Rough figures, taken from calculations and perturbed at random

Compound & Symmetry & Case & Theory & Remark & Result \\
\hline
alpha-Al$_{2}$O$_{3}$ & - & Mg$_\text{Al}$–Zn$_\text{Al}$ complex & approximate HSE06 hybrid DFT & - & charge-state transition level (+/0) referenced to the VBM 0.8 eV \\
monoclinic HfO$_{2}$ & #14 & N$_\text{i}$ & approximate HSE06 hybrid DFT & N_i can rearrange into a lower defect & charge-state transition level (3+/2+) referenced to the VBM 0.92 eV \\
4H-SiC & P63mc & C on Si's site next to a vacancy of Si & approximate HSE06 hybrid DFT & C_Si–v_Si can rearrange into a lower defect & charge-state transition level (-/2-) referenced to the VBM 2.51 eV \\
HfZrO$_{4}$ & #7 & V$_\text{Zr}$–H$_\text{i}$ complex, ordered alloy structure & approximate HSE06 hybrid DFT & - & charge-state transition level (-/3-) referenced to the VBM 1.79 eV \\
c-In$_{2}$O$_{3}$ & - & S$_\text{O}$ & approximate HSE06 hybrid DFT & - & charge-state transition level (2+/0) referenced to the VBM 1.99 eV \\
wurtzite GaN & - & Be$_\text{Ga}$–Mn$_\text{Ga}$ complex & approximate HSE06 hybrid DFT & - & charge-state transition level (+/0) referenced to the VBM 1.27 eV \\
α-quartz GeO$_{2}$ & #152 & Al$_\text{Ge}$ & approximate HSE06 hybrid DFT & - & charge-state transition level (+/0) referenced to the VBM 0.35 eV \\
wurtzite ZnO & P63mc & vacancy of O next to a vacancy of Zn & approximate HSE06 hybrid DFT & - & charge-state transition level (2+/+) referenced to the VBM -0.28 eV \\